Estimates, from a fitted model

For each compound: ML-estimated highest optical mode frequency [cm⁻¹]; ML-estimated melting temperature T_m [K]; ML-estimated Debye θ [K]
NaTi0.9V0.1Si2O6, 1100 1663 630
C19H24FeN10O2, 3100 509 320
CdSb2O4, 680 1027 220
ordered LiInTe1.5Se0.5, 340 992 180
Ir0.6Hg0.4, 210 1488 210
NaIO2, 700 747 220
BaLaCoS4, 380 1548 260
Ca5.94Sr0.06Ge3H2O13, 1600 1688 450
Rb0.85K0.15MnH2OF4, 2100 716 270
SnCuTe, 170 819 210
Co2O3, 670 1777 620
Y3AlS6, 430 1692 330
Sn3I2O2, 530 820 160
Sn3F2O, 500 733 210
ClEu3O4, 470 2035 320
Y3Al4Cd3Fe3O18, 770 1722 520
GeCa6O8 (space group P6_3mc), 610 2210 580
Ba6Ti4B2O17 (space group P6_3/mmc), 1100 1764 390
YbP2Ru2, 450 1899 330
Sr4Zn3B4Se12S, 790 1119 230
ZrCu4.6Pd0.4, 310 1353 340
AlTl5S4, 410 840 130
Ba3SbAs (space group P63/mmc), 170 1524 160
Ni7C, 600 1422 420